Surrogate-model predictions

| compound | functional | remark | work of separation [J/m²] |
|---|---|---|---|
| W₂C(010) (Pbcn) on top of NdCd(111) (Pm3̄m) | ML-r2SCAN+rVV10 | - | 3.71 |
| Y₂C₃(110) (I4̄3d) on top of SiGe(110) (F4̄3m) | ML-r2SCAN+rVV10 | this method failed a lab check: work of separation | 2.53 |